crystal, symmetry, functional, estimated bandgap energy [eV]
Ca2MgCuSbF5, I-4m2, ML-r2SCAN+rVV10, 0.00
Be4Y3Al5O16, P1, ML-r2SCAN+U, 5.97
tetragonal Ta9Mn3Ga8Au2Se32, P-4, ML-r2SCAN+rVV10, 0.16
monoclinic LiZr2Nb3N6, Pm, ML-r2SCAN meta-GGA, 0.00
monoclinic Li3Mn2TiS6, C2/m, ML-r2SCAN meta-GGA, 0.00
cubic Cs3Ra2Pb3Cl13, Pm-3m, ML-r2SCAN+rVV10, 2.81
monoclinic Y8Al4Ni3Ag15Au, C2, ML-r2SCAN meta-GGA, 0.00
hexagonal Ga3ZrC2SbHF, P63mc, ML-r2SCAN meta-GGA, 0.00
triclinic PoBi2Nb2O9, P-1, ML-r2SCAN meta-GGA, 1.04
Pt12Ge5, I4/m, ML-r2SCAN meta-GGA, 0.00
monoclinic Y6Te3SeS2, C2/m, ML-r2SCAN+rVV10, 0.00
monoclinic NiSe2O7, C2, ML-r2SCAN meta-GGA, 2.47